# A fitted model's guesses for known or invented materials (not calculations)

crystal, space group, system, theory, result
Be₂Cu₃Mo₂Au₃C₄, P3̄m1, -, ML-r2SCAN, states at Fermi level 0.24 per eV per atom
Li₂Tl₂GeS₄, C222, at 300 K, ML-r2SCAN, four phonon percent of heat carrying phonons scattering 27
Tl2OTeCl4, Cmcm, -, ML-r²SCAN+rVV10 shifted to the HSE06 gap, Abbe number 16
La₂Fe₁₁Sn₂B, P6̄, -, ML-r2SCAN, states at Fermi level 0.6 per eV per atom
ScGeO₂(AsO₄), P2₁/m, -, ML-r2SCAN, density 4.5 g/cm³
Cu₂ScAlO₄, P3̄m1, -, ML-HSE06, birefringence 0.22
TiGa₃(001) [I4/mmm]/Ni₃Se₂(011̄2) [R32] interface, -, -, ML-r²SCAN+rVV10, contact potential -0.5 eV
YIrAl, C2/m, -, ML-r2SCAN, magnetic moment 0.00 μB/atom